Machine-learning estimates, not calculations

Q: What does ML-estimated r2SCAN+rVV10 give for Pa-3 MgSe2(110) on Cmcm TlI(001)?
A: The work of separation is 0.7 J m⁻².

Q: What does ML-estimated r2SCAN+rVV10 give for Im-3m Nb(110) on P21/c MoO2(010)?
A: The work of separation is 3.4 J m⁻².

Q: What does ML-estimated r2SCAN+rVV10 give for AlInN2(110) [wurtzite (10-10)] deposited on Sr4P2O(110)?
A: The work of separation is 1.2 J m⁻².

Q: What does ML-estimated r2SCAN+rVV10 give for V3Si(110) deposited on TaNi2(112)?
A: The work of separation is 5.5 J m⁻².

Q: What does ML-estimated r2SCAN+rVV10 give for Fe(111) deposited on ZnSe(111)A (remark: this method failed a lab check: work of separation)?
A: The work of separation is 1.7 J m⁻².

Q: What does ML-estimated r2SCAN+rVV10 give for Ti2AlN(0001) deposited on Bi4Te3(01-15) (remark: this method failed a lab check: work of separation)?
A: The work of separation is 2.7 J m⁻².

Task: estimate the ML-estimated r2SCAN+rVV10 result for Nb(110) deposited on KLaTe2(10-11) (remark: this method failed a lab check: work of separation).
Answer: work of separation 1.2 J m⁻²

Task: estimate the ML-estimated r2SCAN+rVV10 result for NbSi2(0001) deposited on ScPt3(111).
Answer: work of separation 4.4 J m⁻²

Task: estimate the ML-estimated r2SCAN+rVV10 result for YP(100) deposited on MgF2(110) (remark: this method failed a lab check: work of separation).
Answer: work of separation 0.5 J m⁻²

Q: What does ML-estimated r2SCAN+rVV10 give for I-42m V3S(110) on R-3c TeO3(10-11) (remark: this method failed a lab check: work of separation)?
A: The work of separation is 5.6 J m⁻².

Q: What does ML-estimated r2SCAN+rVV10 give for P-3m1 CaCd2P2(0001) on Fm-3m Rb2SnCl6(111)?
A: The work of separation is 0.5 J m⁻².

Task: estimate the ML-estimated r2SCAN+rVV10 result for Ti2C(100) deposited on ZrS3(001) (remark: this method failed a lab check: work of separation).
Answer: work of separation 3 J m⁻²

Task: estimate the ML-estimated r2SCAN+rVV10 result for NbC(100) deposited on monoclinic HfZrO4(001) [ferroelectric hafnia (100)] (remark: this method failed a lab check: work of separation).
Answer: work of separation 1.8 J m⁻²

Q: What does ML-estimated r2SCAN+rVV10 give for P63mc GaN(0001)B on R3m MoS2(0001)?
A: The work of separation is 0.5 J m⁻².

Q: What does ML-estimated r2SCAN+rVV10 give for CrSb(0001) deposited on LaCu2(0001)?
A: The work of separation is 3 J m⁻².

Q: What does ML-estimated r2SCAN+rVV10 give for Ni3P(110) deposited on BaH2(001) (remark: this method failed a lab check: work of separation)?
A: The work of separation is 1.2 J m⁻².

Task: estimate the ML-estimated r2SCAN+rVV10 result for Pm-3m BaMoO3(100) on Cmcm ScSi(010).
Answer: work of separation 2.5 J m⁻²

Q: What does ML-estimated r2SCAN+rVV10 give for Ni2In3(0001) deposited on GeSe(001) (remark: this method failed a lab check: work of separation)?
A: The work of separation is 1 J m⁻².

Task: estimate the ML-estimated r2SCAN+rVV10 result for HfRu(111) deposited on SrHg(110).
Answer: work of separation 2.4 J m⁻²

Q: What does ML-estimated r2SCAN+rVV10 give for SrSn(001) deposited on ZnSnAs2(101) (remark: this method failed a lab check: work of separation)?
A: The work of separation is 1 J m⁻².

Task: estimate the ML-estimated r2SCAN+rVV10 result for Ba3SiO5(001) deposited on Cs2PbCl6(100).
Answer: work of separation 0.4 J m⁻²

Task: estimate the ML-estimated r2SCAN+rVV10 result for Fdd2 Au2O3(100) on P63/mmc MoS2(0001).
Answer: work of separation 0.5 J m⁻²

Task: estimate the ML-estimated r2SCAN+rVV10 result for Pm-3m SrTiO3(100) on F-43m BeTe(100).
Answer: work of separation 1.8 J m⁻²

Task: estimate the ML-estimated r2SCAN+rVV10 result for Rb2PtCl6(111) deposited on SrZnO2(001).
Answer: work of separation 0.7 J m⁻²

Task: estimate the ML-estimated r2SCAN+rVV10 result for Sr(111) on LaAlO3(11−20) (rhombohedral perovskite type) (remark: this method failed a lab check: a work of adhesion's change between two substrates).
Answer: work of separation 0.9 J m⁻²

Task: estimate the ML-estimated r2SCAN+rVV10 result for body-centered cubic W(110) deposited on TaNi2(001).
Answer: work of separation 5 J m⁻²

Q: What does ML-estimated r2SCAN+rVV10 give for TiN(100) deposited on Ti3Al(0001)?
A: The work of separation is 2.6 J m⁻².

Q: What does ML-estimated r2SCAN+rVV10 give for Pt(111) on Si-terminated Mo5Si3(110) (W5Si3 type) (remark: this method has passed no lab check, and failed one on pairs that react)?
A: The work of separation is 4.3 J m⁻².

Task: estimate the ML-estimated r2SCAN+rVV10 result for hexagonal CuAlO2(10-10) deposited on RuS2(100).
Answer: work of separation 0.5 J m⁻²

Task: estimate the ML-estimated r2SCAN+rVV10 result for Pm-3m ScPt3(110) on P63/mmc Zn(0001).
Answer: work of separation 3.5 J m⁻²

Q: What does ML-estimated r2SCAN+rVV10 give for Cu(100) deposited on Mg2V2O7(010) (remark: this method failed a lab check: work of separation)?
A: The work of separation is 0.9 J m⁻².

Task: estimate the ML-estimated r2SCAN+rVV10 result for Ge(100) deposited on PbI2(0001).
Answer: work of separation 0.2 J m⁻²